Machine-learning estimates, not calculations

Y₂MoO₆ (100)/CaCN₂ (01-12) interface; surrogate r²SCAN+rVV10; work of separation 0.93 J/m2
CuS₂ (100)/tetragonal YSi₂ (001) interface; surrogate r²SCAN+rVV10; work of separation 1.56 J/m2